The following values are all machine-learning estimates of the named functional's results, rather than calculations or measurements. Some random noise has been added.

The table lists the estimated hybrid DFT (HSE06) complex binding energy (neutral pair from neutral constituents, positive if bound) for vanadium at the gallium position adjacent to bismuth at the nitrogen position in GaN as 0.8 eV.
Within estimated hybrid DFT (HSE06), the pair binding energy (neutral pair from neutral constituents, energy released on pairing) for a complex of substitutional manganese on the silicon site and substitutional hydrogen on the silicon site (Mn_Si–H_Si) in zincblende Si0.5Ge0.5 (ordered alloy) comes to 0.8 eV.
The best-site segregation energy (interface minus semiconductor interior) for an interface between Rh2Si and silicon(111) containing the Fe_i defect (remark: an idealized interface), according to estimated DFT (r2SCAN), is about -2.3 eV.
Checked the estimated hybrid DFT (HSE06) binding energy for neutral pair from neutral constituents (> 0 is attractive) for a complex of a substitutional Se impurity at the O site and a substitutional Si impurity at the O site in α-quartz GeO2 (No. 152) and got 0.0 eV.
[estimated hybrid DFT (HSE06)] The binding energy of the complex (energy released on pairing) for neutral defects for a nearest-neighbor Cuᵢ–Ti_W pair in tungstenite (WS₂) (P6₃/mmc) is 1.6 eV.
The entry for Sb substituting for Si placed at the tungsten digermanide-on-silicon(111) interface (remark: an idealized interface) records the estimated DFT (r2SCAN) segregation energy (energy change on moving the dopant from inside the semiconductor to its most stable interface site) as -0.9 eV.
The estimated DFT (r2SCAN) value of the segregation energy per atom (most stable interface position minus a position inside the semiconductor) for the Al_Si substitutional defect at the interface between dizirconium silicide (relaxed from COD 2310931) and SiGe(110) (remark: an idealized interface) is about -0.7 eV.
Note on interstitial Ta paired with Bi on a lattice site in silicon-I: association energy (neutral pair from neutral constituents, energy released on pairing) with estimated hybrid DFT (HSE06) is about 0.25 eV.
In the case of nickel monoaluminide (110) deposited over an amount of Zr equivalent to 0.62 ML on yttrium fluoride (010) (β-YF3 structure) (remark: not checked against measurements), the relaxed work of separation (cost per unit area of detaching the film, with the impurity on the more favourable face) from estimated DFT (r2SCAN) is 0.8 J m⁻².
Based on estimated DFT (r2SCAN), the dopant segregation energy (best interface site relative to the semiconductor interior, negative if the interface is preferred) for Te on the Si sublattice at the interface of trimolybdenum silicide (A15) on silicon(111) (remark: an idealized interface) is estimated at about -0.8 eV.
Result for Sb_N–Br_N in 2H-AlN, estimated hybrid DFT (HSE06) level, binding energy of the complex (neutral defects, energy released on pairing): 0.0 eV.
Our estimated hybrid DFT (HSE06) estimate of the binding energy of the complex (neutral pair from neutral constituents, energy cost of separating the pair) for a pair made of an Al interstitial defect and a Mn interstitial defect in zinc-blende GaSb is 1.86 eV.
The predicted bulk-to-interface segregation energy for an interstitial Ag atom where ErAu meets silicon(111) (remark: an idealized interface), using estimated DFT (r2SCAN), is -1.37 eV.
In the case of the nickel(001)/PtCoO2(01-12) (delafossite structure) junction incorporating 5.8 atoms/nm² of Zr (remark: not checked against measurements), the relaxed separation work from estimated DFT (r2SCAN) is 3.11 J m⁻².
Estimated DFT (r2SCAN) puts the bulk-to-interface transfer energy (dopant energy at the best interface site minus that in the semiconductor) for a single Se atom replacing Si at the junction of rhodium and silicon(111) (remark: an idealized interface) at about -1.5 eV.
With exchange and correlation described by estimated r²SCAN+rVV10, the relaxed separation work (lower of the values for leaving the impurity on the film or on the substrate) for bismuth(0001) on aluminum nitride (10-10) (wurtzite structure) with C impurities at 8.3e14 cm⁻² between them (remark: this method failed its lab check) is 0.75 J m⁻².
The estimated r²SCAN+rVV10 functional places the work of separation (relaxed separated slabs minus the joined interface, per unit area, with the impurity on its preferred side) for an interface holding 13.7 atoms of O per square nanometre between lead(111) and Si-terminated ruthenium monosilicide (111) (caesium chloride structure) (remark: this method has passed no lab check, and failed one on pairs that react) at 0.96 J m⁻².
